Surrogate-model predictions

Within estimated r²SCAN+rVV10, α-W(100)/antifluorite Rh2P(110) is found to have an interface separation energy of 4.6 J m⁻².
MgWO4(−111) covered by CuPd(110) was studied in estimated r²SCAN+rVV10 (remark: this method failed a lab check: a work of adhesion's change between two substrates), where its work of interfacial separation per unit area equals 0.9 J m⁻².
bcc Na(110)/ε-ZnO2H2(001) was studied in estimated r²SCAN+rVV10 (remark: this method failed a lab check: work of separation), where its interface separation energy equals 0.9 J m⁻².
Within estimated r²SCAN+rVV10, Pm-3m TbZn(100) on I4/mcm W2B(101) is found to have an interface separation energy of 4.1 J m⁻².
Within estimated r²SCAN+rVV10, TiSi2-type RuAl2(001)/orthorhombic Sb2Se3(100) is found to have an interface separation energy of 1.1 J m⁻².
Within estimated r²SCAN+rVV10, orthorhombic Cd2GeAs4(001)/hexagonal AlN(11-20) is found to have an interface separation energy of 0.7 J m⁻².
half-Heusler YPtSb(110)/orthorhombic SrBi2Ta2O9(100) was studied in estimated r²SCAN+rVV10, where its interface separation energy equals 1.5 J m⁻².
Within estimated r²SCAN+rVV10, tetragonal CoPt(001)/cubic LaAlO3(110) (remark: this method failed a lab check: work of separation) is found to have an interface separation energy of 1.7 J m⁻².
Within estimated r²SCAN+rVV10, monoclinic TaAs2(20-1)/cubic Rb2O(111) (remark: this method failed a lab check: work of separation) is found to have an interface separation energy of 0.6 J m⁻².
Within estimated r²SCAN+rVV10, tetragonal CuAu(101)/cubic GaN(100) (remark: this method failed a lab check: work of separation) is found to have an interface separation energy of 2.9 J m⁻².
rhombohedral Pt2Te3(0001)/orthorhombic YGe3(001) was studied in estimated r²SCAN+rVV10, where its interface separation energy equals 0.9 J m⁻².
C2/c Cu6Sn5(110) on Fddd TiSi2(010) was studied in estimated r²SCAN+rVV10, where its interface separation energy equals 2.4 J m⁻².
orthorhombic CaTi2O4(010)/monoclinic Ni3Sn4(001) was studied in estimated r²SCAN+rVV10, where its interface separation energy equals 1.6 J m⁻².
Within estimated r²SCAN+rVV10, tetragonal CrO2(110)/tetragonal ZrAl3(101) is found to have an interface separation energy of 3.5 J m⁻².
Within estimated r²SCAN+rVV10, P42/mnm MoO2(100) on P6/mmm YB2(11-20) is found to have an interface separation energy of 2.1 J m⁻².
orthorhombic YSi(010)/monoclinic CaGa4O7(20-1) was studied in estimated r²SCAN+rVV10 (remark: this method failed a lab check: work of separation), where its interface separation energy equals 2.4 J m⁻².
Within estimated r²SCAN+rVV10, V-terminated SrVO3(001) covered by Ni(001) (remark: this method has passed no lab check, and failed one on pairs that react) is found to have a work of interfacial separation per unit area of 2.2 J m⁻².
Within estimated r²SCAN+rVV10, P42/mnm V8N(100) on P-6m2 MoP(0001) is found to have an interface separation energy of 5.8 J m⁻².
Within estimated r²SCAN+rVV10, tetragonal FePt(100)/rhombohedral Ni3Se2(10-11) is found to have an interface separation energy of 2.2 J m⁻².
tetragonal TiH2(112)/cubic CaO(100) was studied in estimated r²SCAN+rVV10 (remark: this method failed a lab check: work of separation), where its interface separation energy equals 0.9 J m⁻².
Within estimated r²SCAN+rVV10, cubic FeNi3(110)/A15 Nb3Au(100) is found to have an interface separation energy of 4.5 J m⁻².
Within estimated r²SCAN+rVV10, hexagonal Sm(0001)/rhombohedral MgB9N(0001) (remark: this method failed a lab check: work of separation) is found to have an interface separation energy of 2.6 J m⁻².
trigonal Co2AlSi2(0001)/orthorhombic ScGe(001) was studied in estimated r²SCAN+rVV10, where its interface separation energy equals 2.4 J m⁻².
orthorhombic Fe3Al2Si4(001)/hexagonal MoTe2(0001) was studied in estimated r²SCAN+rVV10 (remark: this method failed a lab check: work of separation), where its interface separation energy equals 1.2 J m⁻².
Within estimated r²SCAN+rVV10, cubic RhSi(110)/orthorhombic PtO2(010) (remark: this method failed a lab check: work of separation) is found to have an interface separation energy of 3.5 J m⁻².
P6/mmm LaGa2(0001) on Fd-3m LaRu2(111) was studied in estimated r²SCAN+rVV10, where its interface separation energy equals 2.9 J m⁻².
Within estimated r²SCAN+rVV10, hexagonal Co(0001)/marcasite-type CuSe2(101) is found to have an interface separation energy of 2.4 J m⁻².
Within estimated r²SCAN+rVV10, monoclinic NbTe2(20-1)/cubic BaF2(110) (remark: this method failed a lab check: work of separation) is found to have an interface separation energy of 0.3 J m⁻².
Within estimated r²SCAN+rVV10, Zn(0001) on CaF2(110) (fluorite structure) (remark: this method failed a lab check: a work of adhesion's change between two substrates) is found to have a work of interfacial separation per unit area of 0.5 J m⁻².
α-V3S(110)/tetragonal BaNb7O9(001) was studied in estimated r²SCAN+rVV10, where its interface separation energy equals 1.8 J m⁻².
monoclinic Pt3Si(11-1)/hexagonal AlN(11-20) was studied in estimated r²SCAN+rVV10 (remark: this method failed a lab check: work of separation), where its interface separation energy equals 2.6 J m⁻².
Ir(001) on MgAl2O4(001) (spinel structure) was studied in estimated r²SCAN+rVV10 (remark: this method failed a lab check: a work of adhesion's change between two substrates), where its work of interfacial separation per unit area equals 1.1 J m⁻².